These calculated values have been blurred a little, so none is exact.

Method: approximate r2SCAN; property: ΔG_seg at grain boundaries; structure: Rh alloyed with Cd (T = 700 K); value: about -0.64 eV.
The approximate r2SCAN data give the band offset VBM(GaAs) − VBM(Ge) for the GaAs/Ge(001) interface as about -0.64 eV.
Question: For In replacing Al or Ga at the interface of Al₀.₂₅Ga₀.₇₅As grown on GaAs(001) (1.56×10¹⁴ cm⁻²), what is the partition energy in Al₀.₂₅Ga₀.₇₅As relative to GaAs in approximate r2SCAN? Answer: 0.02 eV.
For a Σ5(210) GB in Ir with Cl substituted at the compressed site, the segregation energy per defect expected from approximate r2SCAN (Ansatz, on a learned potential's structure, mesh ang: 32) is about -1.50 eV.
In approximate PBE0, the (+1/+2) charge transition level above the VBM associated with the Hᵢ–Si_Hf complex in HfSiO₄ (I4₁/amd, No. 141) is 0.98 eV.
With approximate HSE06, the energy for Ga-site substitution in the In₀.₂₅Ga₀.₇₅As interior with respect to the main interfacial site for Cd replacing Ga or In at the interface of In₀.₂₅Ga₀.₇₅As grown on GaAs(001) (1.56×10¹⁴ cm⁻²) is -0.09 eV.
Method: approximate HSE06; property: ΔE_m for 3D migration; structure: B migration by the interstitial mechanism in InP (F-43m, zinc-blende, charge +3) (remark: The lowest form's or the saddle's largest moves, in the smaller cell and then in HSE06, add up to over 0.8 Å, so HSE06's value is less sure); value: about 1.55 eV.
If you need the bulk-to-site segregation energy for sample 10 of the contact of amorphous Ti₀.₅₀Si₀.₅₀ on silicon with Si replaced by In at plane 3, site 1 (4 Si neighbours), approximate r2SCAN (VASP, relaxed) gives about -0.32 eV.
Result for Pnma Sr₂Si(100) with a Fd-3m Si(100) overlayer, approximate r2SCAN+rVV10 with HSE06 band edges level, band offset VBM(Si) − VBM(Sr₂Si): about -0.4 eV.
Next is the Zn_Si–As_Si complex in diamond cubic Si, where approximate HSE06 puts the E_bind (neutral defects, energy cost of separating the pair) at about 2.05 eV.
The approximate r2SCAN+rVV10 with HSE06 band edges functional places the band offset VBM(PtSeTe) − VBM(WSSe) for monolayer WSSe stacked on monolayer PtSeTe (remark: this method failed a lab check: barrier for holes) at about 0.3 eV.
